Estimates, from a fitted model

# ML-estimated band gap [eV]; ML-estimated bulk modulus [gigapascals]; ML-estimated formation enthalpy [eV/atom]; ML-estimated thermal conductivity [W/(m K)]
LaTlSiS4 is 3.1 33 -1.41 0.8
InAg1.75Sb2.3Bi3.45Se11 is 0.70 42 -0.31 0.47
Mg1.6Cd0.4Sn is 0.29 42 -0.20 3.6
CsSrPO4 is 7.2 53 -3.00 1.4
K2MnGe2Se6 is 1.9 22 -0.80 1.0
KNaZnS2 is 3.5 32 -1.27 1.7
Li0.75Cs0.25AlCl4 is 7.4 11 -2.00 0.9
Sm3.8Ho0.2Se3O4 is 1.8 90 -3.02 2.3
Sc4Nb3Sb3Se19S2 is 0.9 41 -0.98 1.0
La2GeS3Se2 is 2.1 57 -1.69 1.3
Zn0.2Mg0.8O2 is 5.5 140 -1.91 6.4
BaLa2CdS5 is 2.6 58 -2.10 1.0
Cs0.75K0.25H is 4.2 10 -0.29 1.4
MgFeCe4O8 is 2.3 130 -3.39 2.4
orthorhombic Dy3InSe6 [Cmc21] is 1.9 60 -1.72 0.9
BrEr2O4Sm is 5.0 90 -3.67 2.7
Ga0.33In1.67Se3 is 1.9 35 -0.67 1.0
Be0.3Mg0.7Nb2N4 is 1.8 220 -1.08 6.8
Sr0.85Ba0.15MnTi2O6 is 2.2 160 -3.13 2.2
KZrAgSe3 is 1.2 35 -1.21 0.69
tetragonal CsMn0.8Mg0.2Sb [P4/nmm] is 0.73 20 -0.50 1.4
orthorhombic GeS0.66Se0.34 [Pnma] is 1.4 39 -0.34 1.5
ClO2SrY is 5.6 80 -3.44 3.5
K0.201Sr0.998Ce0.001P1.8O4 is 5.5 41 -2.70 2.1